All values below are estimates from a machine-learned model of what the named method would give, not calculations or measurements. Some random noise has been added.

The ML-predicted HSE06 functional places the neutral-pair binding energy for N at a site normally held by O immediately neighbouring interstitial Pt in litharge-type SnO at about 1.1 eV.
This section concerns an extra Al atom between lattice sites as a nearest neighbour of Si substituting for O in θ-Al2O3, whose pair stabilization energy (energy saved by combining two neutral defects into a neutral complex) in ML-predicted HSE06 is 3.18 eV.
The ML-predicted HSE06 value of the binding energy (energy released when two neutral defects form a neutral pair) for a single Ba atom replacing Ca in the first coordination shell of an empty Ca lattice site in CaF2 is about 0.64 eV.
Turning to the Bi-on-S substitution and one Cl atom in place of a host S atom on neighbouring sites in ZnS, the ML-predicted HSE06 binding energy (drop in energy from two distant neutral defects to one neutral pair) amounts to 2.4 eV.
The ML-predicted HSE06 prediction for the pair dissociation energy (energy needed to split the neutral pair into isolated neutral defects) of the nearest-neighbour pair of interstitial vanadium and vanadium at a site normally held by Cd in CdTe (F-43m) is 2.1 eV.
ML-predicted HSE06 puts the pairing energy (isolated neutral defects minus neutral pair, positive if bound) for BeO (P63mc) with one P atom in place of a host Be atom sitting right next to a vacancy on the Be sublattice at 8.6 eV.
Evaluating the pairing energy (isolated neutral defects minus neutral pair, positive if bound) for the Sb-on-As substitution and the H interstitial on neighbouring sites in AlAs (F-43m) with ML-predicted HSE06 gives about 0.9 eV.
The table lists the ML-predicted HSE06 complex binding energy (sum of the two neutral formation energies minus that of the neutral pair) for Co substituting for Hf and the Ta interstitial side by side in monoclinic HfO2 as 8.0 eV.
